A machine-learned model estimated all of the following values to approximate the stated functional; they are not calculations or measurements. Some random noise has been added.

With exchange and correlation described by ML-estimated r²SCAN, the segregation energy per atom (most stable interface position minus a position inside the semiconductor) for a single tungsten interstitial in the interfacial region of SrSi (relaxed from COD 1538529)/Si(110) (remark: an idealized interface) is -1.2 eV.
The ML-estimated HSE prediction for the pair binding energy for neutral defects (positive = bound) of Bi on O's site next to interstitial Au in bixbyite In2O3 (Ia-3) is 0.3 eV.
For a system consisting of In on Si's site next to Na on Ge's site in zinc-blende SiGe (F-43m, an ordered alloy), the ML-estimated HSE binding energy E_b for neutral defects (positive means attraction) is 0.49 eV.
What does ML-estimated r²SCAN give for the best-site segregation energy of bismuth on a host lattice site at the buried interface of ScPt-covered Si(111) (remark: an idealized interface)? -0.74 eV.
Our ML-estimated HSE estimate of the binding energy (positive if they attract) (between neutral defects) for a pair made of chromium at the silicon position and barium at the silicon position in zinc blende Si₀.₅Ge₀.₅ (an ordered alloy) is about 1.3 eV.
The ML-estimated r²SCAN result for the interfacial segregation energy (energy at the preferred interface site, taking the semiconductor interior as zero) of interstitial nitrogen at the junction of Zr0.6Tm0.4O1.54N0.17 and Si(001) (remark: an idealized interface; a learned potential made the glass) is about -1.9 eV.
In this work, the work of separation (relaxed, with the impurity staying on whichever surface gives the lower energy) for GaN(11-20) coated with Sb(0001), with boron impurities at 2.6e14 cm⁻² at the boundary (remark: not checked against measurements) at the ML-estimated r²SCAN level is 0.4 J m-2.
ML-estimated HSE predicts the binding energy (positive if they attract) (between neutral defects) for a Sn_{Ce}-Ti_{i} pair in fluorite ceria to be about 1.5 eV.
In ML-estimated HSE, the binding energy (positive if they attract) (between neutral defects) associated with interstitial O next to interstitial Pd in Si2N2O (Cmc21) is 2.94 eV.
Using ML-estimated r²SCAN, we find that the relaxed film-substrate work of separation for Cu(111) on Ti2N(111) with sulfur at a dose of 1.1e15 cm^-2 where the two meet (remark: not checked against measurements) is 1.3 J m-2.
Our ML-estimated HSE estimate of the binding energy (positive if they attract) (between neutral defects) for Al on Si's site next to interstitial Cu in diamond cubic Si (Fd-3m) is 1.5 eV.
In this work, the binding energy (positive if they attract) (between neutral defects) for a Znᵢ-W_{Ga} pair in CuAu-I ordered In₀.₅Ga₀.₅As (compositionally ordered alloy) at the ML-estimated HSE level is about 0.5 eV.
